Predictions of a model fitted to DFT for possibly hypothetical materials (not first-principles results)

olivine-type Mg2SiSe4, interstitial Se, in the growth environment that most promotes this defect
functional: ML-r2SCAN with HSE06 band edges
remark: further charges may be stable
formation energy with Fermi level at valence band top (charge +2): 0.79 eV

LuNbO4 in C2/c, O vacancy, in the growth that favours it most
functional: ML-r2SCAN with HSE06 band edges
remark: further charges may be stable
formation energy with Fermi level at valence band top (charge +2): -5.51 eV

AgSr2AlTe4 in I-42m, vacancy on the Al sublattice, in the growth environment that most promotes this defect
functional: ML-r2SCAN+rVV10 with HSE06 band edges
remark: further charges may be stable
formation energy with Fermi level at valence band top (charge +2): 1.40 eV

AgCdAlTe3 in Cm, Te vacancy, in the growth that favours it most
functional: ML-r2SCAN+rVV10 with HSE06 band edges
remark: further charges may be stable
formation energy with Fermi level at valence band top (charge +2): 2.10 eV

SiS2 in P2_1/c, N replacing S, in the growth environment that most promotes this defect
functional: ML-r2SCAN+rVV10 with HSE06 band edges
remark: further charges may be stable
formation energy with Fermi level at valence band top (charge +2): 2.04 eV

KNdS2 in R-3m, interstitial Nd, in the growth environment that most promotes this defect
functional: ML-r2SCAN+rVV10 with HSE06 band edges
remark: further charges may be stable
formation energy with Fermi level at valence band top (charge +2): -1.65 eV

Cu2BeGeSe4 in I-4, vacancy on the Se sublattice, in the growth environment that most promotes this defect
functional: ML-r2SCAN with HSE06 band edges
remark: further charges may be stable
formation energy with Fermi level at valence band top (charge +2): 1.85 eV

Sr2FeNi7WO13 in C2/c, interstitial W, in the growth that favours it most
functional: ML-r2SCAN with HSE06 band edges
remark: further charges may be stable
formation energy with Fermi level at valence band top (charge +2): 3.61 eV

ZnZrO3 in C2/c, Zn vacancy, in the growth that favours it most
functional: ML-r2SCAN with HSE06 band edges
remark: further charges may be stable
formation energy with Fermi level at valence band top (charge +2): 1.94 eV

Zn3BeS4 in I-42m, vacancy on the Be sublattice, in the growth environment that most promotes this defect
functional: ML-r2SCAN+rVV10 with HSE06 band edges
remark: further charges may be stable
formation energy with Fermi level at valence band top (charge +2): 1.53 eV

Rh2TeO6 in P321, C replacing O, in the growth environment that most promotes this defect
functional: ML-r2SCAN with HSE06 band edges
remark: further charges may be stable
formation energy with Fermi level at valence band top (charge +2): 4.59 eV

ErMoO4Cl in C2/m, Te replacing Cl, in the growth environment that most promotes this defect
functional: ML-r2SCAN with HSE06 band edges
remark: further charges may be stable
formation energy with Fermi level at valence band top (charge +2): -1.05 eV

Cd4ZnSe5 in I-4, interstitial Cd, in the growth that favours it most
functional: ML-r2SCAN+rVV10 with HSE06 band edges
remark: further charges may be stable
formation energy with Fermi level at valence band top (charge +2): -0.82 eV

Ca2Lu2Zr2O9 in Pbcn, Zr on the Ca site, in the growth environment that most promotes this defect
functional: ML-r2SCAN with HSE06 band edges
remark: further charges may be stable
formation energy with Fermi level at valence band top (charge +2): -7.76 eV

Al4HgSe7 in Pc, vacancy on the Se sublattice, in the growth environment that most promotes this defect
functional: ML-r2SCAN+rVV10 with HSE06 band edges
remark: further charges may be stable
formation energy with Fermi level at valence band top (charge +2): 0.08 eV

As4(Sn2Se6)3 in P2_1/c, vacancy on the Se sublattice, in the growth environment that most promotes this defect
functional: ML-r2SCAN+rVV10 with HSE06 band edges
remark: further charges may be stable
formation energy with Fermi level at valence band top (charge +2): 0.03 eV

Cu2HgGeTe2S2 in P-1, vacancy on the Te sublattice, in the growth environment that most promotes this defect
functional: ML-r2SCAN with HSE06 band edges
remark: further charges may be stable
formation energy with Fermi level at valence band top (charge +2): 1.33 eV

Al2GeSe in I-42d, Ho replacing Al, in the growth environment that most promotes this defect
functional: ML-r2SCAN with HSE06 band edges
remark: further charges may be stable
formation energy with Fermi level at valence band top (charge +2): 1.94 eV

Sr2TeF2 in I4/mmm, Tb replacing Te, in the growth environment that most promotes this defect
functional: ML-r2SCAN with HSE06 band edges
remark: further charges may be stable
formation energy with Fermi level at valence band top (charge +2): -0.81 eV

LaTaO4 in P2_1/c, Ti replacing Ta, in the growth environment that most promotes this defect
functional: ML-r2SCAN with HSE06 band edges
remark: further charges may be stable
formation energy with Fermi level at valence band top (charge +2): -0.48 eV

CaAl6Ni3Te10Se4 in C2/c, vacancy on the Ni sublattice, in the growth environment that most promotes this defect
functional: ML-r2SCAN+rVV10 with HSE06 band edges
remark: further charges may be stable
formation energy with Fermi level at valence band top (charge +2): 0.99 eV

ordered W0.5Mo0.5O3 in Amm2, Ta replacing W, in the growth environment that most promotes this defect
functional: ML-r2SCAN with HSE06 band edges
remark: further charges may be stable
formation energy with Fermi level at valence band top (charge +2): -0.50 eV

LaAgTi2O6 in R32, Al on Ti's site, in the growth that favours it most
functional: ML-r2SCAN with HSE06 band edges
remark: further charges may be stable
formation energy with Fermi level at valence band top (charge +2): 0.45 eV

SrBPO5 in P3_221, vacancy on the Sr sublattice, in the growth environment that most promotes this defect
functional: ML-r2SCAN with HSE06 band edges
remark: further charges may be stable
formation energy with Fermi level at valence band top (charge +2): 3.71 eV